Approximate values from a learned model for known or invented materials (not simulated directly):

| formula | space group | case | functional | remark | result |
|---|---|---|---|---|---|
| tetragonal Ti2V2SnW | I4/mmm, tetragonal | (103) surface plane | ML-r²SCAN | - | work function 3.99 eV |
| Nb5N6 (10-10)/Si (110) junction, lattice match 2 | - | - | ML-r2SCAN+rVV10 | this method failed a lab check | work of separation 3.05 J/m² |
| Ta (100) contact to 1L-MoSi2N4 | - | - | ML-r2SCAN+rVV10 with HSE06 band edges | this method failed a lab check | electron barrier -0.03 eV |
| monoclinic AgLaTeS | Cc, monoclinic | neutral Ag vacancy, Ag-rich | ML-r2SCAN+rVV10 | - | defect formation energy 0.59 eV |
| cubic Fe2Si (diiron silicide) | Fd-3m, cubic | - | ML-r²SCAN | - | phonon-limited resistivity at 300 K 47 μΩ cm |
| WC on SiGe(001) | - | - | ML-r2SCAN with HSE06 band edges | this method failed a lab check | electron barrier 0.66 eV |
| BaCu4Te2 | R-3m | (10-11) surface | ML-r²SCAN | - | surface energy 0.44 J/m2 |
| CoAl/InAlP2 (001) contact | - | - | ML-r²SCAN | - | interface energy 1.16 J/m² |
| a-SiO2/a-HfO2 interface with Al–Lu oxide interlayer (cation ratio 75:25) | - | - | ML-r²SCAN | a learned potential made the glass; this method failed a lab check; the HfO2 is largely crystalline | threshold shift 0.025 V |
| hexagonal Y3Ti3Ni2Pd | P-6m2, hexagonal | - | ML-r²SCAN | - | bulk modulus 93 GPa |
| monoclinic NaPb2BrO6 | P2_1/c, monoclinic | (100) surface plane, from the bulk band edges | ML-HSE | - | ionization energy 6.01 eV |
| hexagonal La10Pt7Ge3 | P6_3/mcm, hexagonal | - | ML-r²SCAN | - | shear modulus 23.3 GPa |
| HfO1.31N0.46 glass | - | - | ML-r2SCAN+rVV10 | a learned potential made the glass | Young's modulus 162 GPa |
| junction between Ge0.125Si0.875 and Ge on a (110) Ge substrate | - | - | ML-HSE06 with spin–orbit coupling | this method failed a lab check | electron barrier from the first layer into the second 0.39 eV |
| junction between β-Ga0.5Al1.5O3 and β-Ga0.75Al1.25O3 on a (010) β-AlIn0.25Ga0.75O3 substrate | - | - | an ML model of a dielectric-dependent hybrid with spin–orbit coupling | this method failed a lab check | electron barrier from the first layer into the second -0.18 eV |
| rhombohedral ThHf2Fe9 | R3m, rhombohedral | neutral Fe vacancy, Fe-rich | ML-r²SCAN | - | defect formation energy 1.95 eV |
| tetragonal Th3BeN3 | P4/mmm, tetragonal | - | ML-r²SCAN | - | bulk modulus 167 GPa |
| glassy Fe69Co11Si11B9 | - | - | ML-r²SCAN | a learned potential made the glass | formation energy -0.01 eV/atom |
| cubic Li3B3Te2O12 | Ia-3d, cubic | - | ML-G0W0 with spin-orbit coupling | - | predicted band gap 6.22 eV |
| triclinic Mg(VO)4(PO4)4 | P1, triclinic | - | ML-r2SCAN+U | - | shear modulus 55 GPa |
| monoclinic Be8BPO6N4 | P2_1, monoclinic | - | ML-HSE | - | predicted band gap 7.09 eV |
| Pb3V/a-SiO2 gate stack | - | - | ML-r²SCAN | a learned potential made the glass | unrelaxed work of separation 0.04 J/m² |
| cubic KNiH3 | Pm-3m, cubic | - | ML-r2SCAN+U and HSE06 | - | electronic permittivity 5.17 |
| monoclinic YO2 | C2/m, monoclinic | - | ML-r²SCAN | - | mean lattice thermal conductivity with one isotope of each element at 300 K by the Boltzmann equation in r2SCAN 17.4 W/(m K) |